Surrogate-model predictions

formula; theory; remark; ideal work of separation (W_sep) [J/m^2]
orthorhombic ZnSb(100)/orthorhombic SrCaGe(001) stack; ML-estimated r2SCAN+rVV10; -; 1.05
fcc Co(100)/ferroelectric orthorhombic HfO2(100) stack; ML-estimated r2SCAN+rVV10; this method failed a lab check: work of separation; 1.73
CsCl-type TmTl(111)/hexagonal C(0001) stack; ML-estimated r2SCAN+rVV10; -; 1.05
orthorhombic PtGe(101)/bcc V(110) stack; ML-estimated r2SCAN+rVV10; -; 4.29
P63/mmc Zr3Al3C5(0001) on Fm-3m AgBr(100); ML-estimated r2SCAN+rVV10; this method failed a lab check: work of separation; 1.73
hexagonal Pd2Si(10-10)/orthorhombic Zr2Se(010) stack; ML-estimated r2SCAN+rVV10; -; 3.44
hexagonal Zr5Si3(10-10)/hexagonal Nb3Se4(10-10) stack; ML-estimated r2SCAN+rVV10; -; 2.23
tetragonal Sn(110)/tetragonal AgInS2(110) stack; ML-estimated r2SCAN+rVV10; this method failed a lab check: work of separation; 0.7
B2 TiRe(100)/orthorhombic CaAg(001) stack; ML-estimated r2SCAN+rVV10; -; 2.71
orthorhombic Ti6Ge5(110)/α-Ge3N4(10-10) stack; ML-estimated r2SCAN+rVV10; this method failed a lab check: work of separation; 3.21
tetragonal Ta4N5(001)/cubic KCl(100) stack; ML-estimated r2SCAN+rVV10; this method failed a lab check: work of separation; 0.56
orthorhombic SrSn(111)/cubic Fe(110) stack; ML-estimated r2SCAN+rVV10; -; 2.22